Wherever a method is named below, the value is a machine-learned estimate of what it would give, not a calculation or measurement. Some random noise has been added.

What does estimated HSE06 give for the binding energy (positive if they attract) (between neutral defects) of the ruthenium–selenium complex (RuGe–SeSi) in zincblende GeSi (ordered alloy phase)? 1.5 eV.
With the estimated HSE06 functional, the binding energy (positive if they attract) (between neutral defects) for Cr on Ge's site next to In on Ge's site in diamond-cubic Ge (Fd-3m) works out to 0.1 eV.
Going by estimated HSE06, the Eb (neutral defects, energy cost of separating the pair) for C on Ge's site next to Fe on Ge's site in diamond-cubic Ge (Fd-3m) should be 0.5 eV.
For a system consisting of the yttrium–tungsten complex (Y_Si–W_i) in zinc blende SiGe (an ordered alloy), the estimated HSE06 binding energy (positive if they attract) (between neutral defects) is 1.83 eV.
With estimated HSE06, the incremental interstitial binding energy for interstitial Cl added to a complex of one vacancy and four Zn on adjoining lattice sites in germanium (remark: all defects neutral) is 5.09 eV.
Estimated HSE06 pair binding energy (neutral defects, energy released on pairing) for Sr on Ge's site next to interstitial Cu in diamond-cubic Ge (Fd-3m): 1.79 eV.
Estimated HSE06 predicts the interstitial detachment energy (cost of moving the added interstitial far from the cluster, all species neutral) for the defect in α-Ge made by adding an interstitial Co atom to the dopant-decorated vacancy Zn4V to be 1.5 eV.
Estimated HSE06 | a palladium-on-silicon substitution complexed with a tungsten-on-silicon substitution in zinc-blende SiGe (ordered alloy phase) | binding energy (positive if they attract) (between neutral defects) | 0.51 eV
What does estimated HSE06 give for the binding energy (positive if they attract) (between neutral defects) of Al substituting for Ge paired with N substituting for Ge in zinc-blende SiGe (chemically ordered alloy)? 0.8 eV.
Note on a Ga(Ge)-Zn(Ge) pair in diamond-cubic Ge: binding energy (positive if they attract) (between neutral defects) with estimated HSE06 is about 0.08 eV.
Note that the estimated HSE06 binding energy Eb (energy released on pairing) for neutral defects for a Ba–Sb defect pair (BaSi–SbSi) in Si is 1.3 eV.
Estimated HSE06 association energy (positive if bound) for neutral pair from neutral constituents for the Te-Ni pair (TeGe–NiGe) in α-germanium: 2.2 eV.
